Approximate values: calculated results with some random noise added.

Our approximate r2SCAN+rVV10 estimate of the work of separation for BiCuS2(001) (Pnma) covered by Pt2Si(100) (I4/mmm) (remark: this method failed a lab check: work of separation) is 1.0 J/m².
The work of separation obtained with approximate r2SCAN+rVV10 for an Au(001) coating on RuSi(110) (caesium chloride structure) is about 2.23 J/m².
Here the work of separation for NbRuSb(110) (F-43m) covered by ZrO2(110) (Pca21) is given by approximate r2SCAN+rVV10 as 1.77 J/m².
The work of separation that approximate r2SCAN+rVV10 assigns to MoO2(101) (P42/mnm) covered by Ag(111) (Fm-3m) is 0.76 J/m².
Result for OsP2(101) (Pnnm) covered by Ta2B(001) (I4/mcm) (remark: this method failed a lab check: work of separation), approximate r2SCAN+rVV10 level, work of separation: about 5.55 J/m².
The approximate r2SCAN+rVV10 prediction for the work of separation of CuAu(101) on GaPO4(01−12) (berlinite structure) (remark: this method failed a lab check: a work of adhesion's change between two substrates) is 1.05 J/m².
The approximate r2SCAN+rVV10 value of the work of separation for a V(110) coating on PtSi(011) (MnP structure) (remark: this method failed its lab check) is about 4.2 J/m².
